Machine-learning estimates, not calculations

Task: estimate the ML-predicted HSE06 result for substitutional W on the Zr sublattice beside Ge on the Zr site in monoclinic ZrO2.
Answer: binding energy (positive if they attract) (Ge_Zr(+1) + W_Zr(+2) → Ge_Zr–W_Zr(+3)) 0.04 eV

Task: estimate the surrogate HSE06 result for a vacancy of In next to interstitial Na in cubic InP (space group F-43m).
Answer: stabilization energy of the pair in v_In(-1) + Na_i(+1) → v_In–Na_i(0) 0.72 eV

Q: What does estimated HSE06 give for the first-neighbour pair formed by the K interstitial and O occupying one C site in 4H-SiC (space group P63mc)?
A: The complex binding energy for total charge -1 is 1.04 eV.

Q: What does surrogate r2SCAN give for interstitial Te, q = 0 in rhombohedral LiTaO3?
A: The activation energy for migration is 1.07 eV.

Q: What does ML-HSE06 give for a complex of Ti on the Ga sublattice and F on the N sublattice at nearest-neighbour separation in hexagonal GaN?
A: The neutral binding energy is 0.62 eV.

Task: estimate the ML-HSE06 result for a nearest-neighbor pair of Zn replacing an In atom and Nb on the In site in CuAu-I ordered InGaAs2 (space group P-4m2) (an ordered alloy).
Answer: binding energy (positive if they attract) (between neutral defects) 0.53 eV

Q: What does estimated r2SCAN give for Cl migration by the interstitial mechanism in Ge (space group Fd-3m) (diamond-cubic, charge -1)?
A: The migration energy is 1.21 eV.

Task: estimate the ML-HSE06 result for a single N atom replacing O directly beside substitutional Hf on the Zn site in wurtzite ZnO.
Answer: charge-conserving binding energy for Hf_Zn(+2) + N_O(-1) → Hf_Zn–N_O(+1) 1.45 eV

Task: estimate the ML-estimated HSE06 result for C on the O sublattice and Li substituting for Si on neighbouring sites in α-quartz SiO2.
Answer: binding energy (positive if they attract) (C_O(-2) + Li_Si(-3) → C_O–Li_Si(-5)) -4.06 eV

Task: estimate the estimated HSE06 result for substitutional bromine on the arsenic sublattice next to gallium at an arsenic site in zinc-blende GaAs (space group F-43m).
Answer: equilibrium binding energy at the conduction band's bottom 0.57 eV

Task: estimate the ML-HSE06 result for Nb at a site normally held by Sc and a single C interstitial side by side in cubic Sc2O3 (space group Ia-3).
Answer: charge-neutral pair binding energy 2.37 eV

Q: What does ML-predicted HSE06 give for P replacing a La atom next to an O vacancy in hexagonal La2O3 (remark: shallow levels aren't counted)?
A: The position of the +1/0 level above the VBM is 4.1 eV.

Task: estimate the estimated HSE06 result for Y on Zn's site next to a vacancy of O in InGaZnO4 (space group P2/m) (an ordered alloy).
Answer: pair binding energy at total charge +1 -0.01 eV

Q: What does ML-HSE06 give for the S_O-C_i pair in monoclinic Ga2O3?
A: The binding energy with pair and constituents neutral is 0.08 eV.

Task: estimate the estimated HSE06 result for the P_O substitutional defect directly beside S on the O sublattice in cuprite Cu2O.
Answer: neutral binding energy 0.3 eV

Task: estimate the ML-HSE06 result for the nearest-neighbour configuration of C at a site normally held by Cd and the Re_Cd substitutional defect in sphalerite-type CdTe.
Answer: neutral-state association energy 0.35 eV

Task: estimate the estimated HSE06 result for interstitial Cu next to interstitial N in monoclinic HfO2 (remark: shallow levels aren't counted).
Answer: +2/+1 charge-state transition energy above the VBM 2.17 eV

Q: What does ML-predicted HSE06 give for a Cd atom occupying a Si site paired with substitutional Nb on the Hf sublattice in HfSiO4 (space group I41/amd) (remark: shallow levels aren't counted)?
A: The thermodynamic -1/-2 level above the valence band is 4.61 eV.

Task: estimate the ML-estimated HSE06 result for a nearest-neighbor pair of germanium in place of one zirconium atom and copper at a zirconium site in ZrSiO4 (space group I41/amd).
Answer: binding energy (positive if they attract) (Cu_Zr(-2) + Ge_Zr(0) → Cu_Zr–Ge_Zr(-2)) 0.3 eV

Q: What does estimated HSE06 give for a nearest-neighbor pair of sodium substituting for germanium and a Mn_Ge substitution in rutile GeO2 (remark: shallow levels aren't counted)?
A: The transition level above valence band (-2/-3) is 2.57 eV.

Task: estimate the ML-HSE06 result for a complex of a single Ni interstitial and the O vacancy at nearest-neighbour separation in theta-Al2O3 (space group C2/m).
Answer: reaction energy gain for v_O(0) + Ni_i(0) → v_O–Ni_i(0) 0.91 eV

Q: What does ML-estimated HSE06 give for a nearest-neighbor pair of Si substituting for Sb and Li replacing a Ga atom in GaSb-I?
A: The binding energy of the neutral pair is -0.09 eV.

Task: estimate the estimated r2SCAN result for Ge migration by the vacancy mechanism in BAs (space group F-43m) (zinc-blende, on B's site, paired with a vacancy of B, charge 0).
Answer: long-range migration barrier 3.62 eV

Task: estimate the ML-predicted HSE06 result for a single Cu interstitial with one N atom in place of a host C atom as its nearest neighbour in cubic diamond (C).
Answer: binding energy of the +1 complex 1.45 eV

Task: estimate the ML-estimated HSE06 result for I in place of one S atom beside Cl substituting for S in zinc-blende ZnS (space group F-43m).
Answer: pair binding energy at total charge 0 0.44 eV

Task: estimate the surrogate HSE06 result for interstitial palladium diffusion in MgO (space group Fm-3m) (rock-salt, charge +1).
Answer: migration enthalpy 0.57 eV

Q: What does ML-predicted r2SCAN give for the -1 state of N_int in rutile SnO2?
A: The long-range migration barrier is 1.52 eV.

Q: What does ML-estimated HSE06 give for a Zr_Zn substitution beside a N_Te substitution in ZnTe (space group F-43m)?
A: The neutral complex dissociation energy is 2 eV.

Q: What does ML-HSE give for C on Si's site next to vanadium (V, which isn't a vacancy) on Ge's site in zinc-blende SiGe (space group F-43m) (an ordered alloy)?
A: The binding energy E$_b$ (neutral defects, positive means attraction) is 0.34 eV.

Q: What does ML-predicted HSE06 give for substitutional F on the Se sublattice next to an In atom occupying a Zn site in zinc-blende ZnSe?
A: The binding energy (positive if they attract) (Fermi level at the conduction band's bottom) is 1.17 eV.

Q: What does estimated HSE06 give for Be substituting for In next to F occupying one O site in c-In2O3?
A: The fixed-charge binding energy (q = 0) is 0.9 eV.

Task: estimate the ML-estimated HSE06 result for As on Si's site next to interstitial Cr in silicon.
Answer: pair binding energy at total charge +1 0.11 eV